Surrogate-model predictions

{"formula": "Pt(110)/ZrTe(10-10) interface", "xc": "estimated r2SCAN+rVV10", "interface separation energy [J/m2]": 2.3}
{"formula": "Pmn21 Cu2HgSiS4(110) on I41/amd TbVO4(110)", "xc": "estimated r2SCAN+rVV10", "interface separation energy [J/m2]": 0.5}
{"formula": "P42/mnm MgSb2O6(100) on Pn-3m Ag2O(100)", "xc": "estimated r2SCAN+rVV10", "interface separation energy [J/m2]": 1.6}
{"formula": "TaIr3(111)/CoSn(20-21) interface", "xc": "estimated r2SCAN+rVV10", "interface separation energy [J/m2]": 3.8}